Estimated by a model fitted to DFT

Task: estimate the ML-predicted r²SCAN+rVV10 result for a tetragonal HfH2(101)/tetragonal TiAl3(112) junction.
Answer: work of separation 2.55 J/m²